Crystal  Theory  Remark  Valence band offset of the film with respect to the substrate [eV]
trigonal SiO₂ (101̄1)/monoclinic GdNbO₄ (010) junction, coincidence cell 2  ML-r2SCAN+rVV10 with HSE06 band edges  4f levels left out  -0.40
cubic Ca₃SnO (100)/cubic SrF₂ (111) junction  ML-r2SCAN+rVV10 with HSE06 band edges  -  7.04
cubic DyNiSb (110)/hexagonal InGaO₃ (0001) junction  ML-r2SCAN+rVV10 with HSE06 band edges  4f levels left out  3.58
monoclinic BiScO₃ (010)/trigonal Ag₂BaS₂ (0001) junction  ML-r2SCAN+rVV10 with HSE06 band edges  -  -1.41
tetragonal SrAu₂O₄ (100)/tetragonal Ba₃In₂O₆ (001) junction  ML-r2SCAN+rVV10 with HSE06 band edges  -  -0.62
orthorhombic Sc₂S₃ (001)/hexagonal WSe₂ (0001) junction  ML-r2SCAN+rVV10 with HSE06 band edges  -  -0.55
hexagonal Ca₅P₃O₁₂F (112̄0)/trigonal AgScSe₂ (0001) junction  ML-r2SCAN+rVV10 with HSE06 band edges  -  -3.30
cubic SrTiO₃ (100)/cubic InP (110) junction  ML-r2SCAN+rVV10 with HSE06 band edges  -  -1.94
R-3m CaCN2(01-12) on Fm-3m K2PtCl6(100)  ML-r2SCAN+rVV10 with HSE06 band edges  -  1.48
tetragonal AgAuF₄ (100)/SiO₂ (001) (I4̄2d) junction  ML-r2SCAN+rVV10 with HSE06 band edges  -  1.93
hexagonal CuScO₂ (112̄0)/monoclinic Y₂SiO₅ (101̄) junction  ML-r2SCAN+rVV10 with HSE06 band edges  -  2.46
trigonal GaPO₄ (0001)/orthorhombic AgCuS (110) junction, coincidence cell 2  ML-r2SCAN+rVV10 with HSE06 band edges  -  -3.39